Sr2PbN2 [No. 135] by ML-DFT-r2SCAN => formation energy -0.58 eV/atom